AlB2-type ThNi2 (0001)/trigonal CaZn2As2 (0001) interface; ML-r²SCAN+rVV10 with HSE06 band edges (remark: this method failed a lab check); n-type SBH 0.84 eV
Al0.75In0.25As/Ga0.375Al0.625Sb grown on In0.375Al0.625As(001); ML-HSE06+SOC (remark: this method failed a lab check); conduction-band edge of Al0.625Ga0.375Sb above that of In0.25Al0.75As 0.02 eV
fcc Pt (111)/monoclinic VS4 (11-1) stack; ML-r²SCAN+rVV10 (remark: this method failed a lab check); W_sep 1.53 J m⁻²
LiZn2ScS4 (P-3m1), at 300 K; ML-r²SCAN+rVV10; isotopically pure lattice thermal conductivity 5.8 W/(m·K)
RhTe2 on 3C-SiC(001); ML-r²SCAN with HSE06 band edges (remark: this method failed a lab check); n-type SBH 0.34 eV
Ca5Ge3/Si (111) contact, with segregated Se; ML-r²SCAN with HSE06 band edges (remark: this method failed a lab check); n-type SBH 0.70 eV
Ag6Ge6Sb5BiSe18(1 0 0) surface (#4); ML-DFT-r2SCAN; specific surface energy 0.23 J m⁻²
Si13S16As7Se64 glass; ML-r²SCAN+D3 (remark: a learned potential made the glass); estimated band gap Eg excluding band-tail states 1.94 eV
In6Nb6Li6Sr3P2O35 (#4); ML-DFT-r2SCAN; static εr 20.8
Cd (0001)/InSe monolayer junction; ML-r²SCAN+rVV10 with HSE06 band edges (remark: this method failed a lab check); n-type SBH 0.05 eV
Al(Y) alloy at 550 K; ML-DFT-r2SCAN; grain-boundary segregation free energy ΔG_seg -0.93 eV
lead yttrium silver sulfide PbYAgS3 (#12), (1 1 2) facet; ML-r²SCAN+rVV10; ionisation energy 5.05 eV